Within ML-r2SCAN+rVV10 with HSE06 band edges, 1L-WS2/Cu(100) (remark: this method failed a lab check) is found to have an n-type SBH of 0.64 eV.

Within an ML model of a learned potential, amorphous Si29Ga4Te59Se8 is found to have a density ρ of 4.23 g/cm^3.

Cu on P's site in FeP2 (space group Pnnm) was studied in ML-r2SCAN with HSE06 band edges (remark: further charges may be stable), where its (0/-) thermodynamic transition level above the valence band edge equals 0.91 eV.

Within ML-HSE06 with spin–orbit coupling, the interface of InGaSb (In fraction 0.5) with AlSb on In0.625Al0.375As(001) (remark: this method failed a lab check) is found to have a valence band offset E_v(first layer) − E_v(second layer) of 0.62 eV.

a film of rutile RuO2(101) on monoclinic As2Te3(001) was studied in ML-r2SCAN+rVV10 with HSE06 band edges (remark: this method failed a lab check), where its n-type SBH equals 0.31 eV.

Within ML-r²SCAN, Al24Ge5TcO48 (space group Cmmm) is found to have an enthalpy of formation of -2.94 eV atom⁻¹.

A lanthanum-on-mercury substitution (LaHg) in ordered Hf0.25Zr0.75Hg2O4 (space group P21) was studied in ML-r2SCAN with HSE06 band edges (remark: further charges may be stable), where its (+/0) thermodynamic transition level above the valence band edge equals 2.61 eV.

Within ML-r²SCAN, the (113) surface of Mo5Ga3 (space group Fmmm) is found to have a γ_surf of 2.13 J m⁻².

Within ML-r2SCAN+rVV10, rock salt-type KCl(001) with a CuZn(110) overlayer (remark: this method failed a lab check) is found to have a work of separation W_sep of 0.29 J m⁻².

the rock-salt NaI(110)/monoclinic Te2O5(001) heterojunction was studied in ML-r2SCAN+rVV10 with HSE06 band edges, where its valence band offset E_v(film) − E_v(substrate) equals 1.98 eV.

Within ML-r2SCAN and r2SCAN+rVV10, P15S2 (space group P1) is found to have a high-frequency dielectric constant ε_∞ of 8.7.

CsAl2U3Te8 (space group R3m) was studied in ML-r2SCAN+rVV10, where its predicted band-gap energy equals 0.00 eV.

Within ML-r²SCAN, LaTh2MgN4 (space group P21/m) is found to have an enthalpy of formation of -1.52 eV atom⁻¹.

Lu4TlInSi2O12 (space group P-1) was studied in ML-evGW0, where its predicted band-gap energy equals 5.36 eV.

Within ML-r²SCAN, the (001) surface of CoMn3 (space group Pnma) is found to have an electron work function of 4.23 eV.

Within ML-r²SCAN, BaPt4In (space group F-43m) is found to have an unscreened plasma frequency of 3.71 eV.

Within ML-r²SCAN, amorphous Mg58Al42 oxide (remark: a learned potential made the glass) is found to have a formation energy per atom (ΔE_f) of -2.93 eV atom⁻¹.

Ge51S49 glass was studied in ML-r2SCAN with HSE06's shift (remark: a learned potential made the glass; this method failed a lab check), where its predicted optical band gap E_g from the Tauc plot equals 0.87 eV.

VCuSi2 (space group P4/nmm) was studied in ML-r²SCAN, where its unscreened plasma frequency equals 1.68 eV.

Within an ML model of the study of a defect (r2SCAN+rVV10, against HSE06's band edges), an indium-on-tin substitution (InSn) in Sn3O4 (space group P21/c) (remark: further charges may be stable) is found to have an E_form (mid-gap Fermi level, growth conditions favoring the defect) of 0.62 eV.

Within ML-r²SCAN, a neutral Ni vacancy in Ti6Co2NiPt2 (space group P63/mmc) (Ni-rich) is found to have a formation energy of 1.79 eV.

MgCo3Hg2O3F6 (space group C2/m) was studied in ML-HSE, where its high-frequency dielectric constant ε_∞ equals 3.24.

Within ML-r2SCAN+rVV10, GaAlAsP (space group I212121) (remark: without LO-TO splitting) is found to have a maximum zone-center phonon frequency (no LO-TO splitting) of 416 cm^-1.

Within ML-r²SCAN, the (110) facet of Li2ZnTi3O8 (space group P213) is found to have an IP of 6.96 eV.

Within ML-r2SCAN+rVV10, CuAsTeO (space group P21) is found to have a predicted band-gap energy of 0.39 eV.

Within ML-r2SCAN+rVV10, Si2GeTe9 (space group P-1) is found to have a predicted band-gap energy of 0.80 eV.

a C49 ZrSi2(010)/tetragonal ZnSiAs2(100) junction, lattice match 2 was studied in ML-r2SCAN+rVV10 (remark: this method failed a lab check), where its work of separation W_sep equals 1.83 J m⁻².

Within ML-r²SCAN, Rb2Ge4O9 (space group P63/m) is found to have a static dielectric constant ε_0 of 8.2.

Within ML-r2SCAN+rVV10 with HSE06 band edges, 1L-SnSe2/ZrC(100) (remark: this method failed a lab check) is found to have an n-type SBH of 0.02 eV.

Within ML-RPBE, the (100) facet of Nd3Pt5Si5 (space group C2/m) is found to have a ΔE_ads(CO) at the RPBE level of -0.92 eV.

Within ML-r2SCAN with HSE06 band edges, a neodymium-on-cadmium substitution (NdCd) in ordered AgCd0.5Zn1.5GaS4 (space group P1) (at the chemical potential limit most favorable to the defect) (remark: further charges may be stable) is found to have a formation energy for E_F in the middle of the band gap of 1.24 eV.

ordered Sc2Te2.5S0.5 (space group C2/m) was studied in ML-r2SCAN+rVV10, where its B_0 equals 41.4 GPa.